Within ML-r2SCAN shifted to the HSE06 gap, HgZnF4 (P2/c) is found to have a n∞ of 1.64.
S₃₄H₂₂F₄ (No. 2) was studied in ML-r2SCAN+rVV10 shifted to the HSE06 gap, where its n∞ equals 2.04.
Within ML-r2SCAN shifted to the HSE06 gap, DyTa₂O₆F (No. 15) is found to have a n∞ of 1.94.
CsPaN₂ (No. 166) was studied in ML-r2SCAN shifted to the HSE06 gap+SOC, where its n∞ equals 2.46.
Within ML-r2SCAN+rVV10 shifted to the HSE06 gap, C₁₄H₁₈AsP₄N₁₀O₁₃ (No. 2) is found to have a n∞ of 1.73.
sodium stannate (Na₂SnO₃) (No. 15) was studied in ML-r2SCAN shifted to the HSE06 gap, where its n∞ equals 1.78.
Within ML-r2SCAN shifted to the HSE06 gap, Ac₃Sc₅PbO₁₄ (No. 150) is found to have a n∞ of 2.04.
CsRb₃Mg₂Si₂ (No. 6) was studied in ML-r2SCAN shifted to the HSE06 gap, where its n∞ equals 3.08.
Ca₂ScMoO₆ (No. 12) was studied in ML-r2SCAN+U shifted to the HSE06 gap, where its n∞ equals 2.20.
P₃₈H₂₀F₄O₂ (No. 2) was studied in ML-r2SCAN+rVV10 shifted to the HSE06 gap, where its n∞ equals 2.29.
CsMn₂Cl₅ (No. 140) was studied in ML-r2SCAN+rVV10 shifted to the HSE06 gap, where its n∞ equals 1.74.
Ra₃Te₂O₉ (No. 167) was studied in ML-r2SCAN shifted to the HSE06 gap, where its n∞ equals 1.87.
Rb2HfS3 (Cmcm) was studied in ML-r2SCAN+rVV10 shifted to the HSE06 gap, where its n∞ equals 2.08.
Na2SiO3 (Cc) was studied in ML-r2SCAN shifted to the HSE06 gap, where its n∞ equals 1.517.
Within ML-r2SCAN+U shifted to the HSE06 gap, Rb2CoF5 (Pmmm) is found to have a n∞ of 1.491.
Ce2PCl3 (Ibam) was studied in ML-r2SCAN+U shifted to the HSE06 gap, where its n∞ equals 2.09.